Cs2Bi4S7 (room temperature) — ML-estimated coefficient of linear thermal expansion: 21 ppm/°C

YbF5 (ytterbium fluoride) (room temperature) — ML-estimated coefficient of linear thermal expansion: 7.3 ppm/°C